Estimates, from a fitted model

# ML-estimated static permittivity; ML-estimated isotropic shear modulus [gigapascals]; ML-estimated volume per atom [Å³]; ML-estimated bulk modulus [GPa]; ML-estimated formation enthalpy [eV/atom]
Ca₂Cu₂Ge₃H₄O₁₂ = 8.1 35 11.17 73 -1.84
GeVO3 (C2/c) = 10.3 63 11.32 130 -2.19
PSF9 = 3.92 4.7 14.37 9 -2.24
Ba₂B₅BrO₉ = 7.6 32 13.35 58 -2.88
YMnGeSe6 = 16.1 19 24.7 45 -0.88
SmScS3 = 21.4 38 21.4 80 -2.29
SmHSeO₅ = 10.5 34 12.40 77 -1.98
SrHf₀.₆Ti₀.₄O₃ = 55 100 12.93 160 -3.59